ML-r2SCAN+U gives CuMoF5 in C2/c (at 300 K) an isotopically pure lattice thermal conductivity of 1.7 W/(m K). ML-r²SCAN predicts that CaCoIrF8 in P312 has a mean lattice thermal conductivity with one isotope of each element at 300 K by the Boltzmann equation in r2SCAN of 2.6 W/(m K). ML-r²SCAN gives Gd11LuAl20O48 in F222 (at 300 K) an isotopically pure lattice thermal conductivity of 7 W/(m K). ML-r²SCAN predicts that PtSi12C12 in P3m1 (temperature: 300) has a mean lattice thermal conductivity with one isotope of each element at 300 K by the Boltzmann equation in r2SCAN of 126 W/(m K). ML-r²SCAN gives AgGeAsO6 in P312 a mean lattice thermal conductivity with one isotope of each element at 300 K by the Boltzmann equation in r2SCAN of 13 W/(m K). ML-r2SCAN+rVV10 gives YCd2AsSe2 in R3m (at 300 K) an isotopically pure lattice thermal conductivity of 4 W/(m K). ML-r²SCAN predicts that BaMg2Cr2SeO12 in Cmc21 has a mean lattice thermal conductivity with one isotope of each element at 300 K by the Boltzmann equation in r2SCAN of 1.9 W/(m K). ML-r2SCAN+rVV10 gives SrGa2Se4 in Cccm (at 300 K) an isotopically pure lattice thermal conductivity of 2.8 W/(m K). ML-r²SCAN gives ZnAlGaS4 in I-4 (at 300 K) an isotopically pure lattice thermal conductivity of 14 W/(m K). ML-r²SCAN gives CsCuBeS2 in Cmme (temperature: 300) a mean lattice thermal conductivity with one isotope of each element at 300 K by the Boltzmann equation in r2SCAN of 1.9 W/(m K). ML-r2SCAN+rVV10 gives LaMnInSe3 in Cmcm (temperature: 300) a mean lattice thermal conductivity with one isotope of each element at 300 K by the Boltzmann equation in r2SCAN of 0.6 W/(m K). ML-r²SCAN predicts that Ho3Mg2Ta5MnO20 in Pnma (temperature: 300) has a mean lattice thermal conductivity with one isotope of each element at 300 K by the Boltzmann equation in r2SCAN of 3.0 W/(m K). ML-r2SCAN+rVV10 predicts that Cs4Be6CdAs18 in P1 (temperature: 300) has a mean lattice thermal conductivity with one isotope of each element at 300 K by the Boltzmann equation in r2SCAN of 1.2 W/(m K). ML-r²SCAN predicts that Ba4Sn2LaAgHf8O24 in Pm (temperature: 300) has a mean lattice thermal conductivity with one isotope of each element at 300 K by the Boltzmann equation in r2SCAN of 1.7 W/(m K). ML-r²SCAN gives magnesium metasilicate in P21/c a mean lattice thermal conductivity with one isotope of each element at 300 K by the Boltzmann equation in r2SCAN of 9 W/(m K). ML-r²SCAN predicts that NaPdPSe4 in I4/mcm (at 300 K) has an isotopically pure lattice thermal conductivity of 1.0 W/(m K). ML-r2SCAN+rVV10 gives Ca4Te3S in P2/c (at 300 K) an isotopically pure lattice thermal conductivity of 4 W/(m K). ML-r²SCAN gives CuGaSeS in Cc a mean lattice thermal conductivity with one isotope of each element at 300 K by the Boltzmann equation in r2SCAN of 8 W/(m K). ML-r2SCAN+U predicts that Cr(BF4)2 in C2/c (at 300 K) has an isotopically pure lattice thermal conductivity of 1.0 W/(m K). ML-r2SCAN+rVV10 predicts that Gd2CF2 in P-3m1 (at 300 K) has an isotopically pure lattice thermal conductivity of 7 W/(m K). ML-r2SCAN+rVV10 predicts that Sr8Ge2Te3Se in Pm (at 300 K) has an isotopically pure lattice thermal conductivity of 1.0 W/(m K). ML-r²SCAN predicts that BaBeS2 in P3121 (at 300 K) has an isotopically pure lattice thermal conductivity of 4 W/(m K). ML-r2SCAN+rVV10 predicts that Ba6PtS5 in C2/m (at 300 K) has an isotopically pure lattice thermal conductivity of 4 W/(m K). ML-r2SCAN+rVV10 predicts that TaAg8Ge7Si8P24 in Cm has a mean lattice thermal conductivity with one isotope of each element at 300 K by the Boltzmann equation in r2SCAN of 2.4 W/(m K). ML-r2SCAN+rVV10 gives K2ReH6 in P21/c (at 300 K) an isotopically pure lattice thermal conductivity of 1.9 W/(m K). ML-r²SCAN gives LuScS2Cl2 in I41/a a mean lattice thermal conductivity with one isotope of each element at 300 K by the Boltzmann equation in r2SCAN of 1.6 W/(m K). ML-r²SCAN predicts that HfSiSnO6 in P1 (temperature: 300) has a mean lattice thermal conductivity with one isotope of each element at 300 K by the Boltzmann equation in r2SCAN of 9 W/(m K). ML-r²SCAN predicts that BaZnSi2S6 in P-1 (at 300 K) has an isotopically pure lattice thermal conductivity of 1.1 W/(m K). ML-r²SCAN predicts that Si3Ge3N8 in Fd-3m (at 300 K) has an isotopically pure lattice thermal conductivity of 48 W/(m K). ML-r2SCAN+rVV10 gives CsKPd2O3 in Pnma a mean lattice thermal conductivity with one isotope of each element at 300 K by the Boltzmann equation in r2SCAN of 3.2 W/(m K). ML-r²SCAN gives ThPF in R-3m (at 300 K) an isotopically pure lattice thermal conductivity of 7 W/(m K). ML-r²SCAN predicts that Cu2ZnSiSe2S2 in Pc (temperature: 300) has a mean lattice thermal conductivity with one isotope of each element at 300 K by the Boltzmann equation in r2SCAN of 5 W/(m K).